Machine-learning estimates, not calculations

cuprite Cu2O, Ga_Cu substitutional defect next to the Li interstitial
functional: surrogate HSE06
binding energy (positive if they attract) (Ga_Cu(0) + Li_i(0) → Ga_Cu–Li_i(0)): 0.07 eV

monoclinic HfO2, interstitial Cu next to interstitial Li
functional: ML-predicted HSE06
remark: shallow levels aren't counted
energy of the +4/+3 transition above the valence band top: 0.46 eV

SiGe, ordered as zinc blende (the real alloy is random), nearest-neighbour configuration of a vacant Si site and one Fe atom in an interstitial position
functional: ML-predicted HSE06
binding energy (attraction positive) for v_Si(-1) + Fe_i(0) → v_Si–Fe_i(-1): 1.29 eV

bixbyite In2O3, P_O-Ti_In pair
functional: ML-estimated HSE06
remark: shallow levels aren't counted
transition level above valence band (+2/0): 1.88 eV

rhombohedral LaAlO3 [R-3c], Y on the La site next to interstitial Cl
functional: ML-predicted HSE06
complex binding energy for total charge -1: 0.3 eV

zircon, ZrSiO4, Te in place of one O atom paired with a vacancy on the O site
functional: ML-estimated HSE06
stabilization energy of the pair in Te_O(0) + v_O(-2) → Te_O–v_O(-2): 1.41 eV

α-quartz SiO2 [P3221], niobium replacing a silicon atom beside carbon replacing an oxygen atom
functional: estimated HSE06
complex binding energy, C_O(+2) + Nb_Si(+1) → C_O–Nb_Si(+3): -0.77 eV

wurtzite GaN, complex of carbon on the gallium site and calcium replacing a gallium atom
functional: ML-HSE06
stabilization energy of the pair in C_Ga(+1) + Ca_Ga(-1) → C_Ga–Ca_Ga(0): 1.17 eV